Surrogate-model predictions for known or invented materials (not simulated directly)

ML-r2SCAN+rVV10 predicts that a (0001)-oriented surface of Bi4As2S3 (space group P-3m1) has an average surface stress (fxx + fyy)/2 (positive in tension) of 0.19 N/m. ML-r²SCAN gives MoIrAl3 (space group P-62m) an ε″(633 nm) of 16.1.